Rough figures, taken from calculations and perturbed at random.

For the Eb for (Ca_{Y}–V_{Y})⁻ from Ca_{Y}⁻ + V_{Y}⁰ (energy released on pairing) of a nearest-neighbor V_{Y}–Ca_{Y} pair in cubic yttria (remark: the host may rearrange around Ca_Y–v_Y(-1)), approximate r2SCAN yields 0.3 eV.
Note that the approximate HSE06 Eb for neutral pair from neutral constituents (energy released on pairing) for a nearest-neighbor V_{La}–Ca_{La} pair in rhombohedral LAO (R-3c) (remark: the host may rearrange around Ca_La–v_La(0)) is about 1.24 eV.
The predicted segregation energy per defect for a Σ3 (110) twist boundary in molybdenum with sulfur replacing the host atom at the large-volume site, using approximate LDA (Quantum ESPRESSO, on a learned potential's structure, mesh ang: 32), is -1.1 eV.
The table lists the approximate r2SCAN lowest obtained energy ΔE_min at 4.6 Å defect spacing and charge -3, measured from the closest-pair configuration for a nearest-neighbor N_{O}–Ba_{Hf} pair in monoclinic hafnia (P21/c) as about -0.5 eV.
Within approximate r²SCAN+rVV10 with HSE06 band edges, the ΦBn for 1L-ZrS2 supported on Pt(110) (remark: the sheet didn't stay whole; this method failed a lab check: a barrier's change between two contacts, against spectra) comes to 0.78 eV.
The approximate HSE06 result for the metastable trap depth Ec − Et (-/2-) of a Mg_{Ti} center in antiferrodistortive STO (remark: sensitive to the host's soft mode; the perfect host can distort, which the reference lacks) is 3.14 eV.
Property: ΦBp; system: the VCoSi/SiGe(001) interface (remark: this method failed its lab check); approximate r²SCAN with HSE06 band edges value: 0.4 eV.
The approximate HSE06 value of the 3D migration barrier for B diffusing interstitially in bixbyite yttria (Ia-3, +3 charge state) is 2.43 eV.
Checked the approximate HSE06 E_rel of an interstitial in bulk Ge vs. the main interface site for interstitial Cu at the GaAs/Ge(001) interface (1.55·10¹⁴ at./cm²) (remark: another sort of site lies lower) and got 0.1 eV.
The short answer is that the approximate r2SCAN GB segregation free energy for Mo in Al at 750 K is about -0.29 eV.
The entry for a nearest-neighbor Cd_{Ga}–Cd_{Ga} pair in hexagonal gallium nitride records the approximate HSE06 Eb for neutral pair from neutral constituents (energy released on pairing) as 0.22 eV.
